Values estimated by a neural network for real and hypothetical materials (not simulated directly):

Formula	Space group	System	Theory	Remark	Result
O-terminated diamond (100) with a ZrRu overlayer	-	-	ML-r2SCAN with HSE06 band edges	this method failed a lab check	electron barrier 3.8 eV
Sc6O5F8	Cm, #8	F_Sc + Sc_F antisite pair, charge: 0	ML-r2SCAN+rVV10	-	energy to exchange two nearby atoms 5.7 eV
Be6C2O3	R-3c, #167	-	ML-DFT-r2SCAN	-	predicted band gap 2.3 eV
Ca23Sn4TeO32	Amm2, #38	-	ML-DFT-HSE06	-	predicted band gap 1.8 eV
VTcO3	R32, #155	-	ML-r2SCAN+U, with HSE06's ε∞	-	static dielectric constant 20
Ta3Fe3AlSi2	P-62m, #189	(11-21) slab	ML-DFT-r2SCAN	-	surface energy 2.5 J/m2
BaHf3TiPt7S24	P1, #1	-	ML-DFT-HSE06	-	formation energy -0.9 eV/atom
cubic CdF2 (111)/tetragonal HgCdTe2 (001) [zincblende (100)] heterojunction	-	-	ML-r2SCAN+rVV10 with HSE06 band edges	-	valence offset (film less substrate) -4.3 eV